Machine-learning estimates, not calculations

Crystal & Theory & Remark & Result \\
\hline
Pnma TiB(001) on P-3m1 TiS2(0001) & ML-estimated r2SCAN+rVV10 & this method failed a lab check: work of separation & work of interfacial separation 2.55 J/m2 \\
CoSn(10-10)/AlN(11-20) stack & ML-estimated r2SCAN+rVV10 & this method failed a lab check: work of separation & work of interfacial separation 1.76 J/m2 \\
PtTe(0001)/SnS(100) stack & ML-estimated r2SCAN+rVV10 & this method failed a lab check: work of separation & work of interfacial separation 0.42 J/m2 \\
Fm-3m NbC(100) on Pm-3m YAg(100) & ML-estimated r2SCAN+rVV10 & - & work of interfacial separation 2.84 J/m2 \\
LiPb(11-20)/GaO2H(100) stack & ML-estimated r2SCAN+rVV10 & this method failed a lab check: work of separation & work of interfacial separation 0.61 J/m2 \\
Fdd2 Ag2O3(010) on Fd-3m Y2Ti2O7(110) & ML-estimated r2SCAN+rVV10 & - & work of interfacial separation 1.54 J/m2 \\
YB4(100)/TaB2(0001) stack & ML-estimated r2SCAN+rVV10 & - & work of interfacial separation 2.99 J/m2 \\
Pd4S(100)/SiO2(101) [P41212] stack & ML-estimated r2SCAN+rVV10 & this method failed a lab check: work of separation & work of interfacial separation 2.15 J/m2 \\
MgPd(100)/ScVO4(110) stack & ML-estimated r2SCAN+rVV10 & this method failed a lab check: work of separation & work of interfacial separation 1.44 J/m2 \\
Mo3B2(100)/Mo2GaC(10-10) stack & ML-estimated r2SCAN+rVV10 & - & work of interfacial separation 3.73 J/m2 \\
SrTl(110)/ScAuSn(110) stack & ML-estimated r2SCAN+rVV10 & this method failed a lab check: work of separation & work of interfacial separation 1.76 J/m2 \\
Ti2AlC(0001)/bcc W(111) stack & ML-estimated r2SCAN+rVV10 & - & work of interfacial separation 4.33 J/m2 \\
CrB4(101)/NbRh3(100) stack & ML-estimated r2SCAN+rVV10 & - & work of interfacial separation 5.01 J/m2 \\
Li(111)/Rh(100) stack & ML-estimated r2SCAN+rVV10 & - & work of interfacial separation 3.41 J/m2 \\
lithium metasilicate-type Li2SiO3(100)/Ag(001) interface & ML-estimated r2SCAN+rVV10 & this method failed a lab check: a work of adhesion's change between two substrates & work of separation (WoS) 0.43 J/m2 \\
Ta3AlC2(0001)/Y5Si3(0001) stack & ML-estimated r2SCAN+rVV10 & - & work of interfacial separation 3.64 J/m2 \\
P41212 Ti5Si4(001) on I4/mmm Na2HgO2(001) & ML-estimated r2SCAN+rVV10 & this method failed a lab check: work of separation & work of interfacial separation 1.96 J/m2 \\
ThGe(100)/CoO(100) stack & ML-estimated r2SCAN+rVV10 & this method failed a lab check: work of separation & work of interfacial separation 1.28 J/m2 \\
Pnma CaSnO3(001) on F-43m AlAs(110) & ML-estimated r2SCAN+rVV10 & - & work of interfacial separation 2.02 J/m2 \\
rock salt-type SrO(110)/Hf(0001) interface & ML-estimated r2SCAN+rVV10 & this method failed a lab check: a work of adhesion's change between two substrates & work of separation (WoS) 2.33 J/m2 \\
CuPd(110) on B-ended TaB2(0001) (aluminium diboride structure) & ML-estimated r2SCAN+rVV10 & this method has passed no lab check, and failed one on pairs that react & work of separation (WoS) 3.48 J/m2 \\
Pm-3m RuAl(111) on Im-3m K(110) & ML-estimated r2SCAN+rVV10 & - & work of interfacial separation 1.36 J/m2 \\
Pm-3m RuAl(100) on Fd-3m ZrMo2(100) & ML-estimated r2SCAN+rVV10 & - & work of interfacial separation 5.57 J/m2 \\
V6Si5(110)/Li(110) stack & ML-estimated r2SCAN+rVV10 & - & work of interfacial separation 2.18 J/m2 \\